Learned estimates of DFT results:

ML-r2SCAN+rVV10 gives P-3m1 MgBr2(0001) on C2/c MgGeO3(110) (remark: this method failed a lab check) an ideal work of separation (W_sep) of 0.2 J m-2.